ML-DD-RSH-CAM with spin-orbit coupling predicts that Al5 Ba6 Cu1 Mn1 N11 (#2) has an estimated bandgap of 1.94 eV. ML-HSE06 predicts that As2 Ga3 Mo2 O9 Rb3 (#2) has an estimated bandgap of 2.98 eV. ML-HSE06 gives Ta2Bi4Sb3Te9 (P2/m) an estimated bandgap of 0.00 eV. ML-HSE06 predicts that C₂₀H₁₄CdN₁₆S₂ (#2) has an estimated bandgap of 3.64 eV. ML-HSE06 gives Ge10H7IN4O7 (P-1) an estimated bandgap of 3.37 eV. ML-HSE06 predicts that Be1 Mn3 O8 Sr1 (#166) has an estimated bandgap of 3.43 eV. ML-HSE06 predicts that K4 O5 S1 (#136) has an estimated bandgap of 4.11 eV. ML-HSE06 predicts that Ag2 Sc1 (#139) has an estimated bandgap of 0.00 eV.